# Predictions of a model fitted to DFT for known or invented materials (not calculations)

At the ML-r²SCAN level, SnGa2Ba (Pnma, No. 62) shows a spectral extent of optical hyperbolicity of 0.000 eV.
At the ML-r²SCAN level, C2Rh2Ge (Immm, No. 71) shows a formation energy with SOC of 0.12 eV atom⁻¹.
At the ML-r2SCAN+U level, UAl2MnO8 (Cmmm, No. 65) (for T = 300 K) shows a wave-like tunneling share of κ_L in percent of 3.1.
At the ML-r2SCAN+rVV10 level, a-B0.59Ca0.38Al0.03Ox (remark: a learned potential made the glass) shows a cation coordination number (mean) of 4.54.